Rough figures, taken from calculations and perturbed at random.

With exchange and correlation described by approximate r2SCAN, the per-defect segregation energy for a Σ17(410) Mo grain boundary co-doped with O (interstitial, site 1) and S (substitutional, tight site) is about -2.08 eV.
In the case of Mg on Ga's site next to N on P's site in zinc-blende GaP (F-43m), the binding energy of the complex for neutral pair from neutral constituents (positive means attraction) from approximate HSE06 is about 0.9 eV.
Applied to C migration by the vacancy mechanism in AlN (P63mc, wurtzite, on N's site, paired with a vacancy of N, charge 0), approximate HSE06 gives the highest saddle-point energy for solute jumps as about 4.25 eV.
The binding energy of the complex for Fermi level in the middle of the gap (positive means attraction) for Au on Si's site next to Ge on Si's site in diamond cubic Si (Fd-3m), according to approximate HSE06, is -0.14 eV.
The entry for Rh in Ti at 800 K records the approximate r2SCAN ΔG_seg at grain boundaries as about -0.60 eV.
The valence band discontinuity ΔEv (positive if higher in In0.4375Al0.5625As) that approximate HSE06+SOC assigns to In0.4375Al0.5625As/In0.5625Ga0.4375As0.75Sb0.25 on InP(001) is -0.58 eV.
